Task: estimate the ML-HSE06 hybrid DFT result for tetragonal CaMg₂V₂O₈ in I4₁/acd.
Answer: ε∞ 3.5

Task: estimate the ML-r2SCAN+rVV10 with HSE06 band edges result for YSi (111) [Cmcm] on a GaSb (110) [F4̄3m] substrate (remark: this method failed a lab check).
Answer: n-type barrier height 0.5 eV

Q: What does ML-r2SCAN meta-GGA give for amorphous Pb–Te–Bi–O (17.2 at.% Pb, 12.3 at.% Te, 11.5 at.% Bi and 59 at.% O) (remark: a learned potential made the glass)?
A: The static relative permittivity is 21.

Q: What does ML-r2SCAN+rVV10 give for rhombohedral Na₂Sb₅S₆ (0001) in R3̄m?
A: The work function φ is 5.0 eV.